{"compound": "cubic LaSn₃(110) on top of orthorhombic Rh₂S₃(100)", "method": "ML-r²SCAN+rVV10", "dipole-induced potential shift at the interface [eV]": -1.52}
{"compound": "hexagonal Pt₂B(0001) on top of orthorhombic LaGaO₃(001), coincidence cell 2", "method": "ML-r²SCAN+rVV10", "dipole-induced potential shift at the interface [eV]": 1.14}
{"compound": "zircon-type HfSiO₄(101) on top of monoclinic SrSiO₃(101̄)", "method": "ML-r²SCAN+rVV10", "dipole-induced potential shift at the interface [eV]": -0.27}
{"compound": "cubic CdS(110) on top of cubic SiGe(110)", "method": "ML-r²SCAN+rVV10", "dipole-induced potential shift at the interface [eV]": -0.32}